Machine-learning estimates, not calculations

[estimated r2SCAN+rVV10] film of hexagonal Co (10-11) on tetragonal NbAs (001): work of separation = 4.45 J/m²
[estimated r2SCAN+rVV10] film of face-centered cubic Pd (111) on trigonal Ag2F (10-10): work of separation = 1.84 J/m²
[estimated r2SCAN+rVV10] film of cubic LaMg (100) on tetragonal KAlF4 (001) (remark: this method failed a lab check: work of separation): work of separation = 0.12 J/m²
[estimated r2SCAN+rVV10] film of rhombohedral MgB9N (0001) on cubic CdTe (111)B: work of separation = 0.76 J/m²
[estimated r2SCAN+rVV10] film of enargite-type Cu3PSe4 (010) on hexagonal PrBr3 (10-10): work of separation = 0.22 J/m²
[estimated r2SCAN+rVV10] R3m InSe(0001) on C2/m Lu2Si2O7(010): work of separation = 0.44 J/m²
[estimated r2SCAN+rVV10] film of half-Heusler HoNiSb (110) on orthorhombic LaYO3 (001): work of separation = 1.98 J/m²
[estimated r2SCAN+rVV10] film of cubic TiC (100) on MgCu2-type ZrW2 (100): work of separation = 3.49 J/m²
[estimated r2SCAN+rVV10] film of D03 Fe3Si (100) on hexagonal Cr2AlC (0001): work of separation = 5.22 J/m²
[estimated r2SCAN+rVV10] C2/m Ni3Sn4(20-1) on Fm-3m La(100): work of separation = 2.8 J/m²
[estimated r2SCAN+rVV10] film of ζ-Fe2N-type W2C (111) on monoclinic Zn3Mo2O9 (101) (remark: this method failed a lab check: work of separation): work of separation = 2.03 J/m²
[estimated r2SCAN+rVV10] film of cubic TmMg (100) on zinc-blende BN (110) (remark: this method failed a lab check: work of separation): work of separation = 2.23 J/m²